monoclinic S6Si2W in C2/c, (100) slab, from the bulk band edges
functional: ML-HSE06
conduction band minimum below the vacuum level: 4.4 eV

trigonal Cl8Mo2O in P-3m1, (10-12) slab, from the bulk band edges
functional: ML-r²SCAN+U
conduction band minimum below the vacuum level: 6.1 eV

monoclinic Cs3F7Pd in Cm, (20-1) slab, from the bulk band edges
functional: ML-r2SCAN
conduction band minimum below the vacuum level: 4.6 eV

Rb2MnS2 in Ibam, (011) surface, from the bulk band edges
functional: ML-r²SCAN+rVV10
conduction band minimum below the vacuum level: 0.3 eV

monoclinic Ba2O5S in C2/m, (001) slab, from the bulk band edges
functional: ML-HSE06
conduction band minimum below the vacuum level: 1.1 eV

monoclinic Cs4Fe2O5 in P2_1/c, (010) slab, from the bulk band edges
functional: ML-HSE06
conduction band minimum below the vacuum level: -0.4 eV

tetragonal As4GeMg2Sn in I-4, (001) slab, from the bulk band edges
functional: ML-r2SCAN
conduction band minimum below the vacuum level: 4.2 eV

tetragonal Cs2HgO2 in I4/mmm, (001) slab, from the bulk band edges
functional: ML-r²SCAN+rVV10
conduction band minimum below the vacuum level: 0.4 eV